Machine-learning estimates for possibly hypothetical materials.

Ca5Ag5Pt2 [C2/m, no. 12] by ML-r²SCAN => R at λ = 550 nm 57.0 %
TiTaCrMn [F-43m, no. 216] by ML-r²SCAN => R at λ = 550 nm 53.4 %
Ru3Ge [Pm-3m, no. 221] by ML-r²SCAN => R at λ = 550 nm 68.2 %
Pt9GaTe2 [P-6m2, no. 187] by ML-r²SCAN => R at λ = 550 nm 60.0 %
Ag12Ga3Rh [P4/mmm] by ML-r²SCAN => R at λ = 550 nm 76.1 %
Pd4OSi [Cmmm, no. 65] by ML-r²SCAN => R at λ = 550 nm 51.5 %
Y10Ga2Ni3Rh5 [Fm-3m, no. 225] by ML-r²SCAN => R at λ = 550 nm 39.7 %
YHfScPt [Pm-3m, no. 221] by ML-r²SCAN => R at λ = 550 nm 52.2 %
BaAu4In6 [P-6m2, no. 187] by ML-r²SCAN => R at λ = 550 nm 70.7 %
Mn3Pt12Al [P4/mmm, no. 123] by ML-r²SCAN => R at λ = 550 nm 60.8 %
Ti4GePN2 [P-6m2, no. 187] by ML-r²SCAN => R at λ = 550 nm 55.4 %
Y5RhS4 [I4/mmm] by ML-r²SCAN+rVV10 => R at λ = 550 nm 33.0 %
Sc3PdGe3 [C2/m, no. 12] by ML-r²SCAN => R at λ = 550 nm 45.6 %
Ba14Mg8In7Ge2Bi30 [P2/m] by ML-r²SCAN+rVV10 => R at λ = 550 nm 46.8 %
Sr5GeSi2 [I4/mcm, no. 140] by ML-r²SCAN => R at λ = 550 nm 45.6 %
TaFePtSn [F-43m] by ML-r²SCAN => R at λ = 550 nm 47.6 %